Estimated by a model fitted to DFT

The first-neighbour pair formed by the H_i defect and a single Be atom replacing Si in α-quartz SiO2 was studied in ML-predicted HSE06, where its stabilization energy of the pair in Be_Si(-2) + H_i(+1) → Be_Si–H_i(-1) equals 3.97 eV. A complex of a vacancy on the N sublattice and the Re-on-Ga substitution at nearest-neighbour separation in wurtzite GaN was studied in ML-estimated HSE06, where its binding energy (positive if they attract) (Re_Ga(-1) + v_N(+1) → Re_Ga–v_N(0)) equals 2.01 eV. Within ML-predicted HSE06, the first-neighbour pair formed by the O-on-Al substitution and an interstitial H atom in corundum (Al2O3) is found to have a binding energy for O_Al(-2) + H_i(-1) → O_Al–H_i(-3) of 3.18 eV. Ge atom at an interstitial site, q = +4 in zinc-blende InP was studied in ML-estimated r2SCAN, where its kinetic barrier to long-range diffusion equals 1.87 eV. Within ML-HSE06, substitutional Lu on the C site directly beside F on the C sublattice in 4H-SiC (remark: shallow levels aren't counted) is found to have a ε(-1/-2) above the valence band maximum of 3.13 eV. Cl on O's site next to Lu on Ga's site in β-Ga2O3 was studied in ML-estimated HSE06, where its equilibrium binding energy at mid-gap equals -0.18 eV. C on O's site next to Nb on Be's site in wurtzite BeO in P63mc was studied in ML-estimated HSE06 (remark: shallow levels aren't counted), where its E(+2/+1) − E_VBM equals 2.93 eV. Within estimated r2SCAN, Ge in interstitial configuration with charge +2 in LaAlO3 in R-3c (rhombohedral) is found to have a migration barrier of 1.62 eV.